BiCd2SbO6 [P21], (10-2) surface by ML-r2SCAN meta-GGA → ionisation energy 5.73 eV
Ca5Ti2N6 [C2/c], (11-1) surface by ML-r2SCAN+rVV10 → ionisation energy 2.92 eV
Ga3Ra3N5 [C2/c], (101)-oriented surface by ML-r2SCAN meta-GGA → ionisation energy 2.21 eV
Sr3NiPtO6 [R-3c], (11-20) surface by ML-r2SCAN meta-GGA → ionisation energy 2.77 eV
strontium bromide (SrBr2) [Pbca], (210)-oriented surface by ML-r2SCAN+rVV10 → ionisation energy 6.96 eV
SnZn7Sr40N32 [Imm2], (110)-oriented surface by ML-r2SCAN meta-GGA → ionisation energy 2.34 eV
SnTb2I2 [R-3m], (0001)-oriented surface by ML-r2SCAN+rVV10 (remark: 4f levels left out) → ionisation energy 4.33 eV
niobium dioxide chloride (NbO2Cl) [Pnma], (001)-oriented surface by ML-r2SCAN meta-GGA → ionisation energy 8.45 eV
Li2TeF6 [P-31m], (11-22)-oriented surface by ML-r2SCAN meta-GGA → ionisation energy 7.19 eV
AcNbO4 [P4/nbm], (100) surface by ML-r2SCAN meta-GGA → ionisation energy 6.82 eV
Cu2BiSbS4 [Cm], (100)-oriented surface by ML-r2SCAN meta-GGA → ionisation energy 4.75 eV
ReTi5Mg24O36 [P-3], (11-20)-oriented surface by ML-r2SCAN meta-GGA → ionisation energy 3.27 eV
TlICl4 [Fddd], (110) surface by ML-r2SCAN meta-GGA → ionisation energy 7.03 eV
BeGeO3 [R-3c], (11-26) surface by ML-r2SCAN meta-GGA → ionisation energy 7.74 eV
Sn3Zn2HgSe6 [R3], (11-23)-oriented surface by ML-r2SCAN meta-GGA → ionisation energy 5.24 eV
Sc2GeTe4 [C2/m], (31-3)-oriented surface by ML-r2SCAN meta-GGA → ionisation energy 5.07 eV
AlSm2Tb2N5 [R3m], (11-20)-oriented surface by ML-r2SCAN meta-GGA (remark: 4f levels left out) → ionisation energy 3.11 eV
AlGaAs2 [I-42d], (110)-oriented surface by ML-r2SCAN+rVV10 → ionisation energy 5.47 eV
GaAsS3 [P6322], (0001)-oriented surface by ML-r2SCAN meta-GGA → ionisation energy 5.66 eV
CuTl3O2F2 [P63], (11-20)-oriented surface by ML-r2SCAN+rVV10 → ionisation energy 4.94 eV
Ga5P3Te3 [Cc], (010)-oriented surface by ML-r2SCAN meta-GGA → ionisation energy 5.15 eV
CeLa4O8 [C2/m], (001)-oriented surface by ML-r2SCAN+U+rVV10 → ionisation energy 5.46 eV
Rh2ZnSiS6 [I41/amd], (111)-oriented surface by ML-r2SCAN+rVV10 → ionisation energy 5.55 eV
Al7ScSbP7 [P3], (10-10)-oriented surface by ML-r2SCAN meta-GGA → ionisation energy 5.46 eV